Estimates, from a fitted model

# ML-estimated band gap [eV]
EuScAsS3, 1.36
Cd<sub>3</sub>MnO<sub>10</sub>Te<sub>2</sub>, 2.44
EuZnPO, 1.20
N<sub>6</sub>Si<sub>3</sub>SrZn<sub>2</sub>, 4.12
H<sub>3</sub>In<sub>2</sub>LuO<sub>6</sub>, 4.15
Ba9P16In6Cd6, 1.10
Ba<sub>2</sub>InSe<sub>5</sub>Tb, 2.26
Ge<sub>0.98</sub>Sn<sub>0.02</sub>C, 2.47